Surrogate-model predictions

film of R3̄m CsICl₂(101̄1) on P6₃/mmc InSe(0001)
functional: ML-r2SCAN+rVV10
work of interfacial separation: 0.18 J m⁻²

film of I4/m Nb₅Te₄(110) on C2/m Hf₂Te(001)
functional: ML-r2SCAN+rVV10
work of interfacial separation: 1.29 J m⁻²

film of Pm3̄n Nb₃Au(110) on Pnnm CrB₄(100)
functional: ML-r2SCAN+rVV10
work of interfacial separation: 6 J m⁻²

film of Fm3̄m Co₂FeAl(100) on P4₂/mnm TaO₂(110)
functional: ML-r2SCAN+rVV10
work of interfacial separation: 2.21 J m⁻²